crystal & symmetry & case & method & remark & result \\
\hline
PdRuSO₃ & P2₁/c & - & ML-hybrid DFT (HSE06) & - & predicted VBM–CBM gap 0.67 eV \\
Cu(001) on Ta₂C(01−11) (anti-CdI2 type) & - & - & ML-r2SCAN+rVV10 & this method failed a lab check & W_sep 3.48 J/m² \\
UO₂(SO₄) & Cmce & - & ML-DFT (r2SCAN) & - & E_f -2.33 eV per atom \\
ordered AlAs₀.₅P₀.₅ & I-42d & - & ML-r2SCAN+rVV10 & - & conduction-band effective mass 0.34 mₑ \\
Ru5In & C2/m & (101) surface & ML-DFT (r2SCAN) & - & vacuum work function 4.75 eV \\
Fm-3m Ag(100) on Pnma Ca2Si(001) & - & - & ML-r2SCAN+rVV10 & this method failed a lab check & W_sep 1.53 J/m² \\
B2 NaF & - & (100) slab & ML-DFT (r2SCAN) & - & surface energy γ 0.50 J/m² \\
K₂Si₄O₉ & P-42₁m & - & ML-r2SCAN+rVV10 & - & bulk modulus 62 GPa \\
La₂ZnNiS₅ & Pnma & - & ML-r2SCAN+rVV10 & - & effective mass (holes) 1.74 mₑ \\
NbC(100) on SrAu₂O₄(110) & - & - & ML-r2SCAN+rVV10 & this method failed a lab check & W_sep 2.66 J/m² \\
ThTi2Ni3O9 & Pnma & - & ML-hybrid DFT (HSE06) & - & predicted VBM–CBM gap 3.90 eV \\
Na4Gd4Te2PS8 & P21/c & - & ML-hybrid DFT (HSE06) & - & predicted VBM–CBM gap 0.56 eV \\
Zn₀.₂₅Cd₀.₅Mg₀.₂₅Se/AlAs₀.₃₁₂₅P₀.₃₇₅Sb₀.₃₁₂₅, pseudomorphic on InP(001) & - & - & ML-HSE06 + spin-orbit coupling & this method failed a lab check & conduction band offset ΔE_c (positive if lower in Zn₀.₂₅Cd₀.₅Mg₀.₂₅Se) 0.38 eV \\
non-crystalline La₂O₃/B₂O₃-doped SiO₂ (9.1 mol% La₂O₃ and 4.5 mol% B₂O₃) & - & - & ML-DFT (r2SCAN) & a learned potential made the glass & static dielectric constant 6.32 \\
YZn3 & Pm-3m & Zn and Y on each other's sites, charge: 0 & ML-DFT (r2SCAN) & - & swap energy ΔE_swap for two nearby atoms 2.01 eV \\
RuTe2 & Pnnm & (010) surface, from the bulk band edges & ML-DFT (r2SCAN) & - & ionization potential (IP) 4.75 eV \\
film of Er on InAlAs₂(110) & - & - & ML-DFT (r2SCAN) & - & γ_int -2.94 J/m² \\
Sr2SiO4 & P21/c & - & ML-DFT (r2SCAN) & - & predicted VBM–CBM gap 5.40 eV \\
Mg2BN2Cl & Pbca & - & ML-DFT (r2SCAN) & - & bulk modulus 75 GPa \\
Mo3Mn2N2 & Pbcm & - & ML-DFT (r2SCAN) & - & predicted VBM–CBM gap 0.00 eV \\
film of TaV₂ on Ga₂AsP(001) & - & - & ML-DFT (r2SCAN) & - & γ_int 0.09 J/m² \\
PtTe₂(0001) on HfN(100) & - & - & ML-r2SCAN+rVV10 & this method failed a lab check & W_sep 1.36 J/m² \\
W & - & dilute limit of Hf doping & ML-DFT (r2SCAN) & - & heat of solution ΔH_sol from the pure element -0.17 eV \\
C14H8Na2N8 & P-1 & - & ML-r2SCAN+rVV10 & - & bulk modulus 16.5 GPa \\
Cu2AuIn & Fm-3m & neutral Cu vacancy, Cu-rich & ML-DFT (r2SCAN) & - & defect formation enthalpy ΔH_f -0.10 eV \\
single-layer WSi₂N₄ in contact with Mg(0001) & - & - & ML-r2SCAN+rVV10 with HSE06 band edges & this method failed a lab check & n-type Schottky barrier height 0.71 eV \\
La₅Zn & P4/mmm & - & ML-DFT (r2SCAN) & - & E_f -0.10 eV per atom \\
PaOsGe & Pnma & (201) slab & ML-DFT (r2SCAN) & - & surface energy γ 1.63 J/m² \\
V8Ru3Pd & P4/mmm & - & ML-r2SCAN+rVV10, from the Fermi surface & - & average Drude plasma frequency 3.92 eV \\
BaMg₂P₂(0001) on MgAs₄(100) & - & - & ML-r2SCAN+rVV10 & this method failed a lab check & W_sep 0.71 J/m² \\
Cd₂ClOF & Ibca & - & ML-r2SCAN+rVV10 & - & shear modulus μ 19.4 GPa \\
amorphous Sb29S71 & - & - & ML-r2SCAN+D3 & a learned potential made the glass & energy of formation (E_form) -0.10 eV per atom \\